Properties predicted by machine learning for materials that may not exist.

Task: estimate the ML-DFT (r2SCAN) result for BCu₂Pd₆ in Fm3̄m, No. 225.
Answer: bulk modulus 174 GPa

Q: What does ML-r²SCAN+rVV10 give for the trigonal La₂O₂Se(011̄1)/cubic Ge(110) interface, lattice match 3 (remark: this method failed a lab check)?
A: The W_sep is 0.71 J/m².

Task: estimate the ML-DFT (r2SCAN) result for V13Pt3 in Amm2.
Answer: estimated band gap 0.00 eV

Task: estimate the ML-r²SCAN with HSE06 band edges result for MgCu2 on O-terminated diamond(001) (remark: this method failed a lab check).
Answer: Ec − EF at the interface 4.17 eV

Task: estimate the ML-DFT (r2SCAN) result for the V–Sr antisite pair in strontium pyrovanadate in Cmc2₁, No. 36 (charge: 0).
Answer: swap energy ΔE_swap for two nearby atoms 4.08 eV

Q: What does ML-r²SCAN with HSE06 band edges give for S on F's site in Mg2(BO3)F in Pnma (remark: further charges may be stable)?
A: The ε(0/-) − Ev is 2.35 eV.

Task: estimate the ML-r²SCAN+rVV10 result for Cs₂In₄LiRbTe₈ in P1, No. 1.
Answer: hole effective mass 1.22 m_e

Q: What does ML-DFT (r2SCAN) give for Mo₂N₇Ti₅ in P3̄m1, No. 164?
A: The average linear thermal expansion coefficient at 300 K is 7.8 ppm/K.

Task: estimate the ML-hybrid DFT (HSE06) result for Lu₄O₈Ti in C2/m, No. 12.
Answer: estimated band gap 4.28 eV

Q: What does ML-r²SCAN+rVV10 with HSE06 band edges give for BiOI monolayer supported on As(0001) (remark: this method failed a lab check)?
A: The Ec − EF at the interface is -0.18 eV.

Q: What does ML-r²SCAN+rVV10 give for LiPaS₄Tl₂ in P2/m, No. 10?
A: The electron effective mass m* is 3.6 m_e.

Task: estimate the ML-DFT (r2SCAN) result for neutral Vac_P in PS₃Sc₈Se₄ in R3̄m, No. 166 (in the phosphorus-rich limit).
Answer: formation energy E_f 4.21 eV

Task: estimate the ML-DFT (r2SCAN) result for amorphous SiO₂/HfO₂ with a mixed-oxide dipole layer (50% Ce, 50% Tc, 10.9×10¹⁴ cations/cm²) (remark: a learned potential made the glass; this method failed a lab check; the HfO2 is largely crystalline).
Answer: threshold voltage shift ΔVth -0.403 V

Task: estimate the ML-DD-RSH-CAM result for a vanadium-for-Li substitution in ClLi₃Na₃O₅P in P1̄, No. 2 (remark: further charges may be stable).
Answer: ε(0/-) − Ev 7.93 eV

Task: estimate the ML-r²SCAN+rVV10 result for amorphous As₆Hf₄₂S₁₅Te₃₇ (remark: a learned potential made the glass).
Answer: energy of formation -0.88 eV atom⁻¹

Q: What does ML-DFT (r2SCAN) give for B₄Mo₃Sc(0001) surface in R3̄m, No. 166?
A: The surface energy γ is 3.01 J/m².

Task: estimate the ML-hybrid DFT (HSE06) result for Si_Ga in magnesium gallate in Imma, No. 74 (remark: further charges may be stable).
Answer: ε(+/0) − Ev 4.53 eV

Q: What does ML-r²SCAN+rVV10 give for 2L-Cl₃Te₄ (remark: this method failed a lab check)?
A: The work of separation W_sep is 0.297 J/m².

Task: estimate the ML-r²SCAN+rVV10 result for C₁₂H₂₂CoN₄O₆(1̄12) surface in P1̄, No. 2 (from the bulk band edges).
Answer: VBM depth below vacuum 5.05 eV

Q: What does ML-r²SCAN+rVV10 give for Na3Y2CeS6 in C2/m?
A: The electron effective mass m* is 0.85 m_e.

Q: What does ML-DFT (r2SCAN) give for amorphous Al68Sr19Si13 oxide (remark: a learned potential made the glass)?
A: The ΔEf is -3.16 eV atom⁻¹.

Q: What does ML-RPBE give for the (11-1) surface of K4Cu2Te2S in C2/c?
A: The energy of adsorption of OH (GGA-RPBE) is 0.41 eV.

Task: estimate the ML-r²SCAN+rVV10 result for 2L-TlTeBr (remark: this method failed a lab check).
Answer: work of separation W_sep 0.291 J/m²

Q: What does ML-DFT (r2SCAN) give for Hg₂P₂SeSn in I4̄m2, No. 119?
A: The unscreened plasma frequency is 0.72 eV.